ML-r2SCAN predicts that a neutral S vacancy in rhombohedral Li$_{12}$S$_{5}$Sb$_{2}$ in R$\bar{3}$m (S-rich limit) has a formation energy of 4.93 eV. ML-r2SCAN predicts that a neutral Ti vacancy in cubic titanium carbide in Fm$\bar{3}$m (Ti-rich limit) has a formation energy of 8.07 eV. ML-r2SCAN gives a neutral N vacancy in TiNb4N14 in Cmmm (N-rich) a formation energy of -0.29 eV. ML-r2SCAN predicts that a neutral Al vacancy in rhombohedral Al$_{3}$C in R$\bar{3}$m (Al-rich limit) has a formation energy of 0.87 eV. ML-r2SCAN gives a neutral Ta vacancy in monoclinic O$_{8}$RbTa$_{3}$ in P2$_{1}$/c (Ta-rich limit) a formation energy of 14.96 eV. ML-r2SCAN predicts that a neutral Ge vacancy in monoclinic Cd$_{2}$Ge$_{3}$O$_{8}$ in C2/m (Ge-rich limit) has a formation energy of 9.88 eV. ML-r2SCAN+rVV10 predicts that a neutral In vacancy in orthorhombic Bi$_{2}$Cs$_{3}$In in Ibam (In-rich limit) has a formation energy of 1.90 eV. ML-r2SCAN+U predicts that a neutral Te vacancy in orthorhombic O$_{8}$Te$_{3}$ in Pbam (Te-rich limit) has a formation energy of 7.14 eV. ML-r2SCAN predicts that a neutral O vacancy in trigonal As$_{2}$Ba$_{6}$In$_{2}$O$_{18}$SbY in P3m1 (O-rich limit) has a formation energy of 2.58 eV. ML-r2SCAN predicts that a neutral Te vacancy in Sc2TeO6 in P42/mnm (Te-rich) has a formation energy of 11.84 eV. ML-r2SCAN+U predicts that a neutral Fe vacancy in monoclinic AcCaFeO$_{6}$V in Pc (Fe-rich limit) has a formation energy of 2.99 eV. ML-r2SCAN predicts that a neutral O vacancy in rhombohedral Ba$_{3}$CaO$_{14}$Ru$_{4}$ in R$\bar{3}$m (O-rich limit) has a formation energy of 1.88 eV. ML-r2SCAN predicts that a neutral Co vacancy in hexagonal B$_{5}$Co$_{3}$Pt$_{9}$ in P$\bar{6}$2m (Co-rich limit) has a formation energy of 0.71 eV. ML-r2SCAN predicts that a neutral N vacancy in YMoN3 in C2/c (N-rich) has a formation energy of 2.63 eV. ML-r2SCAN predicts that a neutral Cr vacancy in orthorhombic Cr$_{7}$S$_{5}$Si in Cmcm (Cr-rich limit) has a formation energy of 0.20 eV. ML-r2SCAN gives a neutral Te vacancy in TlDyTe4 in P4/nbm (Te-rich) a formation energy of 0.87 eV. ML-r2SCAN gives a neutral N vacancy in orthorhombic Al$_{10}$C$_{6}$Hf$_{3}$N$_{6}$ in Fddd (N-rich limit) a formation energy of 3.94 eV. ML-r2SCAN gives a neutral S vacancy in rhombohedral Bi$_{6}$S$_{12}$Sb in R$\bar{3}$ (S-rich limit) a formation energy of -0.31 eV. ML-r2SCAN predicts that a neutral vanadium vacancy in monoclinic barium orthovanadate in P2$_{1}$/c (V-rich limit) has a formation energy of 12.50 eV. ML-r2SCAN gives a neutral O vacancy in ZnMn6O7 in R3 (O-rich) a formation energy of 4.29 eV. ML-r2SCAN predicts that a neutral Ba vacancy in monoclinic Au$_{8}$Ba$_{44}$Ge$_{21}$In$_{5}$ in P2$_{1}$/m (Ba-rich limit) has a formation energy of 1.18 eV. ML-r2SCAN+rVV10 gives a neutral Ba vacancy in orthorhombic BaGd$_{2}$Se$_{6}$ in Immm (Ba-rich limit) a formation energy of 6.48 eV. ML-r2SCAN gives a neutral H vacancy in monoclinic C$_{7}$H$_{14}$O$_{6}$ in C2 (H-rich limit) a formation energy of 1.70 eV. ML-r2SCAN+rVV10 predicts that a neutral Se vacancy in orthorhombic AsGaMgSe in Pca2$_{1}$ (Se-rich limit) has a formation energy of 4.15 eV. ML-HSE06+D3 predicts that a neutral Se vacancy in rhombohedral CaGe$_{2}$HfSe$_{6}$ in R3 (Se-rich limit) has a formation energy of 2.05 eV. ML-r2SCAN gives a neutral B vacancy in tetragonal dinickel boride in I4/mcm (B-rich limit) a formation energy of 1.21 eV. ML-r2SCAN gives a neutral N vacancy in orthorhombic N$_{6}$PZr$_{3}$ in Cmc2$_{1}$ (N-rich limit) a formation energy of -0.17 eV. ML-r2SCAN predicts that a neutral In vacancy in trigonal C$_{3}$In$_{10}$Mg$_{2}$N$_{8}$Sr$_{16}$ in P$\bar{3}$m1 (In-rich limit) has a formation energy of 0.88 eV. ML-r2SCAN predicts that a neutral N vacancy in cubic Mo$_{3}$NPdPt in P2$_{1}$3 (N-rich limit) has a formation energy of 2.65 eV. ML-r2SCAN predicts that a neutral Te vacancy in Cu4AlTe5 in I-4 (Te-rich) has a formation energy of 1.95 eV. ML-r2SCAN+rVV10 gives a neutral Sr vacancy in hexagonal AlNa$_{3}$P$_{4}$Sr$_{3}$ in P6$_{3}$mc (Sr-rich limit) a formation energy of 4.43 eV. ML-r2SCAN predicts that a neutral Te vacancy in Hf3Te4 in C2/m (Te-rich) has a formation energy of 3.47 eV.